Estimates, from a fitted model

For each compound: ML-estimated lattice constant a [Å]; ML-estimated Young's modulus [GPa]; ML-estimated coefficient of thermal conductivity [W/(m K)]
MgPr2Si2 (P4/mbm) is 7.45 120 8.1
Ag2As4Ca3Cd2 (P-3m1) is 4.460 80 1.41
Ho2S4Sr (Fd-3m) is 9.63 80 2.11
Rb1.92K0.08NiC2 (P-3m1) is 5.441 35 2.11
Gd2AlP0.75Sb2.25 (P-4m2) is 5.387 90 1.76
Fe2OsGe (F-43m) is 6.081 220 13.3
Ni1.98Co0.0097V0.9603Al1.05 (Fm-3m) is 5.907 160 12.5
SnBiSr (P63/mmc) is 5.389 46 8.9
Co0.2Pt0.8 (Fm-3m) is 4.005 230 45.5
NdKO2 (Fm-3m) is 3.761 120 4.05
VScO (P-62m) is 4.233 210 7.2
Ni2Tl5YN12O24 (Pn-3) is 10.21 41 1.17
Be3Na4As3ClO12 (P-43n) is 8.70 75 3.19
ZrLaO3H (P-62c) is 7.53 150 2.34
Pt7Sr2 (P63/mmc) is 5.279 170 20.4
TaMnNbVMo (Im-3m) is 4.562 210 30.3
Ta2AlO (P63/mmc) is 4.020 250 15.8
NiSb0.92As0.08S (P213) is 6.204 130 12.8
ZrCuGa (P-6m2) is 4.126 180 17.6
GaCaO3 (P-3c1) is 5.492 180 5.4
Sn3Ba6Cl2O12 (P-3m1) is 5.584 90 1.87
Al2Zn0.96Cu0.04O4 (Fd-3m) is 8.55 270 11.1
CeOs2Si1.8Sn0.2 (I4/mmm) is 4.384 190 13.5
CuGeLi2S4 (R-3) is 5.860 57 2.83